Machine-learning estimates, not calculations

According to estimated r²SCAN+rVV10, ZrPtGe(001) [Pnma]/ZnS(111)A [F-43m] (remark: this method failed a lab check: work of separation) has a work per unit area to separate the interface into two free surfaces of 1.75 J m⁻².

At the estimated r²SCAN+rVV10 level, IrGe(001) [Pnma]/MgO(100) [Fm-3m] (remark: this method failed a lab check: work of separation) shows a work per unit area to separate the interface into two free surfaces of 0.91 J m⁻².

According to estimated r²SCAN+rVV10, Pmmn RuB2(001) on Fm-3m Ni(111) has a work per unit area to separate the interface into two free surfaces of 3.38 J m⁻².

At the estimated r²SCAN+rVV10 level, Ta2B(101) [I4/mcm]/YScO3(001) [Pnma] (remark: this method failed a lab check: work of separation) shows a work per unit area to separate the interface into two free surfaces of 2.48 J m⁻².

According to estimated r²SCAN+rVV10, C(111) [Fd-3m]/YBO3(100) [Cmcm] has a work per unit area to separate the interface into two free surfaces of 1.1 J m⁻².

At the estimated r²SCAN+rVV10 level, I4/mcm TlInTe2(110) on Pbcn CaB2O4(001) shows a work per unit area to separate the interface into two free surfaces of 0.26 J m⁻².

At the estimated r²SCAN+rVV10 level, FeNi3(110) [Pm-3m]/Mo3Ge(110) [Pm-3n] shows a work per unit area to separate the interface into two free surfaces of 4.81 J m⁻².

According to estimated r²SCAN+rVV10, NiAl(110) on TiO2-ended BaTiO3(001) (cubic perovskite structure) (remark: this method failed a lab check: a work of adhesion's change between two substrates) has a reversible work per unit area to separate the interface into two free surfaces of 1.62 J m⁻².

At the estimated r²SCAN+rVV10 level, TbAs(100) [Fm-3m]/AuSn4(010) [Ccce] shows a work per unit area to separate the interface into two free surfaces of 0.81 J m⁻².

At the estimated r²SCAN+rVV10 level, Pb(111) on top of VSi-terminated V3Si(001) (A15 structure) (remark: this method has passed no lab check, and failed one on pairs that react) shows a reversible work per unit area to separate the interface into two free surfaces of 2.09 J m⁻².

According to estimated r²SCAN+rVV10, MnAl(001) [P4/mmm]/YPt2(111) [Fd-3m] has a work per unit area to separate the interface into two free surfaces of 3.57 J m⁻².

According to estimated r²SCAN+rVV10, Nb(111) [Im-3m]/BaNiF6(11-20) [R-3m] (remark: this method failed a lab check: work of separation) has a work per unit area to separate the interface into two free surfaces of 4.61 J m⁻².

At the estimated r²SCAN+rVV10 level, TaN(100) [Fm-3m]/Ho(0001) [P6_3/mmc] shows a work per unit area to separate the interface into two free surfaces of 2.91 J m⁻².

At the estimated r²SCAN+rVV10 level, KHoS2(10-14) [R-3m]/La2O2Te(102) [I4/mmm] shows a work per unit area to separate the interface into two free surfaces of 0.87 J m⁻².

At the estimated r²SCAN+rVV10 level, Sr3Ti2O7(001) [I4/mmm]/Cs2HgO2(001) [I4/mmm] shows a work per unit area to separate the interface into two free surfaces of 0.27 J m⁻².

According to estimated r²SCAN+rVV10, P4/mmm TiAl(001) on P63/mmc C(0001) has a work per unit area to separate the interface into two free surfaces of 2.15 J m⁻².

At the estimated r²SCAN+rVV10 level, Al3Sc(111) on CaZrO3(001) (orthorhombic perovskite structure) (remark: this method failed a lab check: a work of adhesion's change between two substrates) shows a reversible work per unit area to separate the interface into two free surfaces of 1.29 J m⁻².

According to estimated r²SCAN+rVV10, R-3m PtTe(0001) on P63/mmc Ti2AlN(10-10) has a work per unit area to separate the interface into two free surfaces of 1.09 J m⁻².

At the estimated r²SCAN+rVV10 level, Fm-3m Th(100) on Cmcm NbB(001) shows a work per unit area to separate the interface into two free surfaces of 3.22 J m⁻².

At the estimated r²SCAN+rVV10 level, GaSb(110) [F-43m]/Sc2Se3(001) [Fddd] shows a work per unit area to separate the interface into two free surfaces of 0.37 J m⁻².

At the estimated r²SCAN+rVV10 level, P63/mmc Ta2GaC(0001) on Immm Li2PdO2(001) (remark: this method failed a lab check: work of separation) shows a work per unit area to separate the interface into two free surfaces of 2.82 J m⁻².

At the estimated r²SCAN+rVV10 level, Fd-3m TiW(111) [bcc (111)] on F-43m GaAs(111)B (remark: this method failed a lab check: work of separation) shows a work per unit area to separate the interface into two free surfaces of 3.37 J m⁻².

According to estimated r²SCAN+rVV10, BP(110) [F-43m]/Ca2SnO4(010) [Pbam] has a work per unit area to separate the interface into two free surfaces of 2.14 J m⁻².

At the estimated r²SCAN+rVV10 level, Ti2GaN(0001) [P6_3/mmc]/Cu2CdSnTe4(001) [I-42m] (remark: this method failed a lab check: work of separation) shows a work per unit area to separate the interface into two free surfaces of 2.77 J m⁻².